Approximate values: calculated results with some random noise added.

If you need the binding energy for Fermi level at the conduction band minimum (> 0 is attractive) for fluorine at an interstitial site complexed with a phosphorus-for-germanium substitution in zincblende SiGe (F4̄3m, chemically ordered alloy) (remark: F_i can rearrange into a lower defect), approximate HSE gives about 0.33 eV.
At the approximate r²SCAN level, the binding energy for N(O)⁺¹ + Gaᵢ⁺³ ⇌ (N(O)-Gaᵢ)⁺⁴ (> 0 is attractive) for N on O's site next to interstitial Ga in beta-Ga2O3 (C2/m) (remark: N_O–Ga_i(+4) may not be converged) is -0.9 eV.
Based on approximate HSE, the binding energy for Fermi level at the conduction band minimum (> 0 is attractive) for a silicon-for-indium substitution complexed with a cadmium-for-indium substitution in zincblende indium phosphide (F4̄3m) is estimated at 0.44 eV.
If you need the binding energy for V(Si)⁻¹ + Fᵢ⁻¹ ⇌ (V(Si)-Fᵢ)⁻² (> 0 is attractive) for fluorine at an interstitial site complexed with a silicon-site vacancy in zincblende SiGe (chemically ordered alloy) (remark: v_Si–F_i(-2) can rearrange into a lower defect; F_i can rearrange into a lower defect), approximate r²SCAN gives 1.01 eV.
Estimated binding energy for Fermi level in the middle of the gap (> 0 is attractive) for a nitrogen-on-boron antisite complexed with a carbon-for-boron substitution in h-boron nitride (P6₃/mmc) (approximate HSE): -0.01 eV.
Approximate r²SCAN | fluorine at an interstitial site complexed with an aluminum-for-hafnium substitution in monoclinic hafnium oxide (remark: Al_Hf–F_i can rearrange into a lower defect; F_i can rearrange into a lower defect) | binding energy for Al(Hf)⁻¹ + Fᵢ⁻¹ ⇌ (Al(Hf)-Fᵢ)⁻² (> 0 is attractive) | 0.36 eV
